Compound & Space group & Method & Interband ε2 (1.5 eV) \\
\hline
Sr3Mg2Zr2 & #65 & ML-r2SCAN & 19.5 \\
Zr3PtO & #63 & ML-r2SCAN & 27.2 \\
CaScZnGa & F-43m & ML-r2SCAN & 15.0 \\
YVMn2 & Fm-3m & ML-r2SCAN & 16.6 \\
RbCa4Zn10Ru2 & #164 & ML-r2SCAN & 18.3 \\
La2ZrPd4Ge3 & #115 & ML-r2SCAN & 17.8 \\
Pd9InGa2 & #123 & ML-r2SCAN & 30.2 \\
Y3Ga4Al2 & C2/m & ML-r2SCAN & 19.0 \\
In5GaBi & #123 & ML-r2SCAN & 37.0 \\
Zr2PtGa3 & #194 & ML-r2SCAN & 23.0 \\
Ba4LaCu2Bi5Pt2 & #147 & ML-r2SCAN & 15.7 \\
Y8AgAl2 & #71 & ML-r2SCAN & 23.7 \\
Pt2AuIn & #11 & ML-r2SCAN & 19.0 \\
TiW8Si & #65 & ML-r2SCAN & 35.9 \\
Nd2Ni12P7 & #174 & ML-r2SCAN & 20.4 \\
Ru5CaI4 & I4/m & ML-r2SCAN+rVV10 & 11.2 \\
YW2Co2 & #139 & ML-r2SCAN & 25.5 \\
Fe5Pt3B2 & #127 & ML-r2SCAN & 29.0 \\
V4Ge & R-3m & ML-r2SCAN & 32.9 \\
TiRhRuZn & #99 & ML-r2SCAN & 18.9 \\
Mg2Ag3Ge & #166 & ML-r2SCAN & 31.8 \\
Yb2Zn17 & R-3m & ML-r2SCAN & 28.4 \\
YbIrCu2 & P-1 & ML-r2SCAN & 26.5 \\
Mo3Se4 & #148 & ML-r2SCAN & 7.3 \\